## KCuIn2O4 (C2/c)
ML-r2SCAN+U results
minimum lattice thermal conductivity: 1.0 W/(m K)

## I5Li3Mn (I4/mcm, tetragonal)
ML-r2SCAN+U+rVV10 results
minimum lattice thermal conductivity: 0.29 W/(m K)

## Cu2GaNiPd4Sc8 (I4mm, tetragonal)
ML-r2SCAN meta-GGA results
remark: probably metallic, and in good metals electrons carry most of the heat
minimum lattice thermal conductivity: 0.9 W/(m K)

## SnTi (Cmcm, orthorhombic)
ML-r2SCAN meta-GGA results
remark: probably metallic, and in good metals electrons carry most of the heat
minimum lattice thermal conductivity: 0.68 W/(m K)